Estimates for ideal, clean interfaces

ML-r2SCAN+rVV10 predicts that cubic LaH2(111) on orthorhombic BiF3(101) (remark: this method failed a lab check: work of separation) has a work of separation per unit area of 2.4 J/m^2.
ML-r2SCAN+rVV10 predicts that cubic HgPo(110) on orthorhombic ScSi(111) has a work of separation per unit area of 1.6 J/m^2.
ML-r2SCAN+rVV10 gives monoclinic YTaO4(010) on tetragonal BaMoO4(101) a work of separation per unit area of 0.7 J/m^2.
ML-r2SCAN+rVV10 gives P63/m Sr3GaN3(0001) on R-3m SrUO4(01-12) a work of separation per unit area of 1.3 J/m^2.
ML-r2SCAN+rVV10 gives cubic GaSb(111)B on cubic CdSe(111)A a work of separation per unit area of 1.4 J/m^2.
ML-r2SCAN+rVV10 predicts that cubic RuAl(111) on tetragonal TiAl3(101) has a work of separation per unit area of 5.7 J/m^2.
ML-r2SCAN+rVV10 gives Pm-3m ScPt3(111) on Pnna BiNbO4(010) (remark: this method failed a lab check: work of separation) a work of separation per unit area of 1.6 J/m^2.
ML-r2SCAN+rVV10 gives cubic Rh2P(111) on cubic Bi12GeO20(110) (remark: this method failed a lab check: work of separation) a work of separation per unit area of 0.9 J/m^2.
ML-r2SCAN+rVV10 gives cubic NiAl(111) on trigonal CaMg2N2(0001) (remark: this method failed a lab check: work of separation) a work of separation per unit area of 1.8 J/m^2.
ML-r2SCAN+rVV10 predicts that Na(110)/HfO2(100) (polar orthorhombic hafnia type) (remark: this method failed a lab check: a work of adhesion's change between two substrates) has an interface separation energy of 0.9 J/m^2.
ML-r2SCAN+rVV10 predicts that R-3m HgIn(10-14) on Pm-3m TiTc(111) has a work of separation per unit area of 2.7 J/m^2.
ML-r2SCAN+rVV10 gives Fm-3m MgSe(100) on R-3m NaYS2(10-14) a work of separation per unit area of 1.2 J/m^2.
ML-r2SCAN+rVV10 gives hexagonal TaSi2(10-10) on orthorhombic PrScO3(001) (remark: this method failed a lab check: work of separation) a work of separation per unit area of 2 J/m^2.
ML-r2SCAN+rVV10 predicts that tetragonal TaO2(110) on cubic SmRh(110) has a work of separation per unit area of 2.4 J/m^2.
ML-r2SCAN+rVV10 predicts that monoclinic HfSe3(001) on tetragonal SrZnF4(001) has a work of separation per unit area of 0.3 J/m^2.
ML-r2SCAN+rVV10 predicts that orthorhombic NiGe(001) on orthorhombic Cu2HgSiSe4(010) (remark: this method failed a lab check: work of separation) has a work of separation per unit area of 0.8 J/m^2.
ML-r2SCAN+rVV10 predicts that cubic Pt(111) on cubic MgS(100) (remark: this method failed a lab check: work of separation) has a work of separation per unit area of 1.4 J/m^2.
ML-r2SCAN+rVV10 predicts that cubic NdCd(110) on cubic NdSe(100) has a work of separation per unit area of 1.3 J/m^2.
ML-r2SCAN+rVV10 gives Cd(0001)/V-terminated A15-structured V3Si(111) (remark: this method has passed no lab check, and failed one on pairs that react) an interface separation energy of 2.4 J/m^2.
ML-r2SCAN+rVV10 predicts that tetragonal Ti5Te4(110) on orthorhombic ZrGe2(010) has a work of separation per unit area of 1.3 J/m^2.
ML-r2SCAN+rVV10 gives hexagonal Ru(10-10) on cubic LiZnP(110) (remark: this method failed a lab check: work of separation) a work of separation per unit area of 2.7 J/m^2.
ML-r2SCAN+rVV10 predicts that tetragonal Sn(100) on cubic YSb(100) has a work of separation per unit area of 0.8 J/m^2.
ML-r2SCAN+rVV10 predicts that cubic LaSn3(100) on cubic ZrIr3(100) has a work of separation per unit area of 3.9 J/m^2.
ML-r2SCAN+rVV10 gives tetragonal Ni3P(110) on cubic Pt(100) a work of separation per unit area of 3.5 J/m^2.
ML-r2SCAN+rVV10 predicts that rhombohedral Bi4Se3(0001) on cubic Nb(111) has a work of separation per unit area of 3 J/m^2.
ML-r2SCAN+rVV10 gives orthorhombic TaNi3(010) on orthorhombic FeAs2(010) (remark: this method failed a lab check: work of separation) a work of separation per unit area of 3.2 J/m^2.
ML-r2SCAN+rVV10 gives Fd-3m YIr2(100) on P-3m1 CaI2(0001) (remark: this method failed a lab check: work of separation) a work of separation per unit area of 0.5 J/m^2.
ML-r2SCAN+rVV10 gives hexagonal Re(10-11) on rhombohedral BaGeF6(10-10) (remark: this method failed a lab check: work of separation) a work of separation per unit area of 0.6 J/m^2.
ML-r2SCAN+rVV10 gives cubic TaC(100) on tetragonal Hf3Te2(001) a work of separation per unit area of 0.7 J/m^2.
ML-r2SCAN+rVV10 gives Pbcn W2C(010) on P63mc PbI2(0001) [4H polytype] (remark: this method failed a lab check: work of separation) a work of separation per unit area of 1.3 J/m^2.
ML-r2SCAN+rVV10 predicts that P-3m1 SrZn2As2(10-11) on Fm-3m CaSe(100) has a work of separation per unit area of 0.8 J/m^2.
ML-r2SCAN+rVV10 predicts that tetragonal NbRu(101) on trigonal Sc2C(10-10) has a work of separation per unit area of 2.9 J/m^2.